These calculated values have been blurred a little, so none is exact

## diamond cubic Si, nearest-neighbour configuration of substitutional C on the Si site and Bi on the Si sublattice
approximate HSE06 results
transition level below conduction band (+1/0): 0.35 eV